Machine-learning estimates, not calculations

formula  theory  remark  work of separation [J/m²]
niobium(111) on top of tetragonal barium titanate (110)  estimated r2SCAN+rVV10  this method failed a lab check: work of separation  2.1
Pm-3m AuZn(110) on Pm-3m HfIr3(100)  estimated r2SCAN+rVV10  -  3.9
disilicon dinitride oxide (100) on top of Cu2SiS3(010)  estimated r2SCAN+rVV10  -  1.9
triiron aluminide (100) on top of hexagonal carbon(0001)  estimated r2SCAN+rVV10  -  1.2
indium(101)/tungsten dioxide (111) stack  estimated r2SCAN+rVV10  this method has passed no lab check, and failed one on pairs that react  1
tantalum disilicide (10-10) on top of TiGa3(101)  estimated r2SCAN+rVV10  -  3.1
P4/nmm SrTiN2(001) on Pnma Sr2Sn(001)  estimated r2SCAN+rVV10  -  0.6
Pm-3m RbAu(100) on P-3m1 La2O2Se(01-11)  estimated r2SCAN+rVV10  -  0.6
P63/mmc Ti2GaN(0001) on C2/m CuAl(10-1)  estimated r2SCAN+rVV10  -  3.7
HfRu(110) on top of molybdenum(110)  estimated r2SCAN+rVV10  -  5.7
Fm-3m Au(111) on Pnma IrGe(001)  estimated r2SCAN+rVV10  -  2.2
copper germanium telluride (101) on top of YGa2(11-20)  estimated r2SCAN+rVV10  -  1.7
zirconium monosilicide (001) on top of barium iodide (101)  estimated r2SCAN+rVV10  this method failed a lab check: work of separation  0.6
copper germanium telluride (010) on top of iron platinum (100)  estimated r2SCAN+rVV10  -  2.1
I4/m Zr5Te4(100) on Pnnm CrB4(100)  estimated r2SCAN+rVV10  -  1.9
rhodium(111) on top of TmIn3(110)  estimated r2SCAN+rVV10  -  3.4
P21/m HfTe3(001) on R-3m NaHoS2(10-11)  estimated r2SCAN+rVV10  this method failed a lab check: work of separation  0.3
Cmcm ScGe(111) on P63/mmc Nd(0001)  estimated r2SCAN+rVV10  -  2
monoclinic HZO(102) [ferroelectric hafnia (210)] on top of sodium magnesium fluoride (010)  estimated r2SCAN+rVV10  -  1.3
nickel(100) on top of rubidium hexachlorostannate (100)  estimated r2SCAN+rVV10  this method failed a lab check: work of separation  0.4
titanium silicon carbide (0001) on top of TaNi2(110)  estimated r2SCAN+rVV10  -  4.6
δ-NbN(100) on top of indium(I) iodide (010)  estimated r2SCAN+rVV10  this method failed a lab check: work of separation  0.7
dinickel silicide (101) on top of aluminum(100)  estimated r2SCAN+rVV10  -  3.3
Ti2GaC(0001) on top of niobium carbide (100)  estimated r2SCAN+rVV10  -  4